# Properties predicted by machine learning for real and hypothetical materials (not calculations)

Formula  Space group  Case  Functional  Remark  Result
WSi₂N₄ monolayer on a Nb₂CS₂ electrode  -  -  ML-r2SCAN+rVV10  -  ideal work of separation (unrelaxed) 0.34 J/m2
InAs–a-Ca₀.₇Nb₀.₃O₁.₄₅ interface  -  -  ML-r2SCAN with hybrid band edges  a learned potential made the glass; this method failed a lab check  conduction band offset (Ca₀.₇Nb₀.₃O₁.₄₅ relative to InAs) 3.07 eV
Au2Bi2B2TeO10  P21/c  Au migration by the vacancy mechanism, charge: 1, path: the easiest  ML-HSE06 on a learned potential's paths  -  diffusion barrier 1.52 eV
triclinic Ga₃O₁₂Ti₃Y  P1̄  V_O migration, ion charge: -2, path: the easiest  ML-r2SCAN on a learned potential's paths  -  diffusion barrier 0.75 eV
orthorhombic AuMn₂Pd₅  Pbam  Pd_Au–Au_Pd double antisite, charge: 0  ML-r2SCAN  -  defect formation energy E_form of a closely spaced antisite pair 0.21 eV
C14H12O8Zn2  I41/a  -  ML-r2SCAN and r2SCAN+rVV10  -  static dielectric constant ε_0 3.81
orthorhombic Na₂Se (sodium selenide)  Imm2  at 300 K  ML-r2SCAN  -  lattice thermal conductivity κ_l in the absence of isotopic disorder 2.87 W m-1 K-1
monoclinic AgF₅InLi  C2/c  fluorine-site vacancy  ML-r2SCAN+rVV10 with HSE06 band edges  further charges may be stable  charge-state transition level (0/+1) referenced to the VBM 2.91 eV
La3Lu2Ga3O12  Ia-3d  -  ML-rev-vdW-DF2  -  predicted band gap E_g 3.17 eV
Fe2Cu11SiO19  P-1  -  ML-r2SCANh  -  high-frequency dielectric constant 8.2
cubic Au₆Cu₂Pd  I4̄3m  -  ML-r2SCAN  -  unscreened plasma frequency 6.33 eV
MoSi₂N₄ monolayer on a NiAl(110) electrode  -  -  ML-r2SCAN+rVV10 with HSE06 band edges  this method failed a lab check  φ_Bn 1.02 eV